ML estimates for materials that may not exist (not calculations).

In₀.₂₅Ga₀.₇₅As₀.₆₈₇₅Sb₀.₃₁₂₅/Al₀.₆₈₇₅Ga₀.₃₁₂₅As₀.₆₈₇₅Sb₀.₃₁₂₅ heterojunction grown on GaSb(001) | ML-HSE06 + SOC (remark: this method failed a lab check) | valence band offset of In₀.₂₅Ga₀.₇₅As₀.₆₈₇₅Sb₀.₃₁₂₅ with respect to Al₀.₆₈₇₅Ga₀.₃₁₂₅As₀.₆₈₇₅Sb₀.₃₁₂₅: 0.26 eV
InₓAl₁₋ₓAs (x = 0.5625)/InAs₁₋ₓPₓ (x = 0.1875) heterojunction grown on InP(110) | ML-HSE06 + SOC (remark: this method failed a lab check) | valence band offset of In₀.₅₆₂₅Al₀.₄₃₇₅As with respect to InAs₀.₈₁₂₅P₀.₁₈₇₅: -0.30 eV